Task: estimate the ML-r2SCAN+rVV10 result for CuI₃N₃H₄Cl (P1̄).
Answer: predicted volume deformation potential of the band gap aV 0.66 eV